Surrogate-model predictions

Nd(0001)/YNiBi(100) | surrogate r2SCAN+rVV10 (remark: this method failed a lab check: work of separation) | ideal work of separation 2.04 J m⁻²
NiGe(001)/RbSmSe2(10-11) | surrogate r2SCAN+rVV10 (remark: this method failed a lab check: work of separation) | ideal work of separation 0.64 J m⁻²
LaPb3(111)/VH2(111) | surrogate r2SCAN+rVV10 | ideal work of separation 1.29 J m⁻²
I4/mmm NbPd3(001) on Fm-3m Fe3Al(100) | surrogate r2SCAN+rVV10 | ideal work of separation 5.33 J m⁻²
Be(10-10)/Ca4P2O(001) | surrogate r2SCAN+rVV10 (remark: this method failed a lab check: work of separation) | ideal work of separation 1.23 J m⁻²
BiO2(100)/MgMoN2(0001) | surrogate r2SCAN+rVV10 | ideal work of separation 3.63 J m⁻²
Cu(100)/NaMgF3(101) | surrogate r2SCAN+rVV10 (remark: this method failed a lab check: work of separation) | ideal work of separation 0.54 J m⁻²
Y(0001) bonded to PtSi(210) | surrogate r2SCAN+rVV10 (remark: this method has passed no lab check, and failed one on pairs that react) | ideal work of separation 3.44 J m⁻²
Mg2NF(001)/cubic GeTe(110) | surrogate r2SCAN+rVV10 | ideal work of separation 0.49 J m⁻²
NbAu2(11-20)/NdRhO3(100) | surrogate r2SCAN+rVV10 (remark: this method failed a lab check: work of separation) | ideal work of separation 3.1 J m⁻²
Ca3BiN(110)/LuNiSb(110) | surrogate r2SCAN+rVV10 | ideal work of separation 1.09 J m⁻²
NiMnSb(111)/hexagonal MoS2(0001) | surrogate r2SCAN+rVV10 (remark: this method failed a lab check: work of separation) | ideal work of separation 1.12 J m⁻²
Nb(110)/BaS(100) | surrogate r2SCAN+rVV10 (remark: this method failed a lab check: work of separation) | ideal work of separation 1.17 J m⁻²
TiN(100)/KZnF3(100) | surrogate r2SCAN+rVV10 (remark: this method failed a lab check: work of separation) | ideal work of separation 1.64 J m⁻²
TaO2(101)/ferroelectric orthorhombic HfO2(210) | surrogate r2SCAN+rVV10 (remark: this method failed a lab check: work of separation) | ideal work of separation 2.3 J m⁻²
Pnnm OsP2(101) on I4/mmm SnF4(001) | surrogate r2SCAN+rVV10 | ideal work of separation 0.61 J m⁻²
ZrH2(101)/MgMoN2(0001) | surrogate r2SCAN+rVV10 (remark: this method failed a lab check: work of separation) | ideal work of separation 1.65 J m⁻²
AgMg(110) bonded to RuSi(110) | surrogate r2SCAN+rVV10 (remark: this method has passed no lab check, and failed one on pairs that react) | ideal work of separation 2.53 J m⁻²
Cmcm CaAg(010) on P63/m Ba4Ta2O9(0001) | surrogate r2SCAN+rVV10 (remark: this method failed a lab check: work of separation) | ideal work of separation 0.82 J m⁻²
Li(110)/WTe2(001) | surrogate r2SCAN+rVV10 | ideal work of separation 1.18 J m⁻²
Pmmn CrSBr(001) on Pna21 CdP2(010) | surrogate r2SCAN+rVV10 | ideal work of separation 0.25 J m⁻²
Ti2GaC(0001)/Ho(10-10) | surrogate r2SCAN+rVV10 | ideal work of separation 3.11 J m⁻²
Pnma Ir2Si(001) on P21/c HfO2(10-1) | surrogate r2SCAN+rVV10 (remark: this method failed a lab check: work of separation) | ideal work of separation 1.45 J m⁻²
I4/mcm CoSn2(101) on P6/mmm TaB2(10-12) | surrogate r2SCAN+rVV10 | ideal work of separation 2.46 J m⁻²
LaBi(100)/AuSn(10-11) | surrogate r2SCAN+rVV10 | ideal work of separation 1.25 J m⁻²
R32 Ni3Se2(11-20) on P6/mmm NdGa2(10-11) | surrogate r2SCAN+rVV10 | ideal work of separation 2.88 J m⁻²
AlTi4N3(0001)/ZrC(100) | surrogate r2SCAN+rVV10 | ideal work of separation 3.73 J m⁻²
KLaO2(10-14)/GaP(100) | surrogate r2SCAN+rVV10 | ideal work of separation 1.26 J m⁻²
CuAu3(111)/Ag(100) | surrogate r2SCAN+rVV10 | ideal work of separation 2.32 J m⁻²
Sr(111) bonded to Mo2C(111) | surrogate r2SCAN+rVV10 (remark: this method has passed no lab check, and failed one on pairs that react) | ideal work of separation 2.16 J m⁻²
MgCl2(0001)/BiOF(001) | surrogate r2SCAN+rVV10 | ideal work of separation 0.24 J m⁻²
BaZrN2(001)/LiAlGe(110) | surrogate r2SCAN+rVV10 | ideal work of separation 0.86 J m⁻²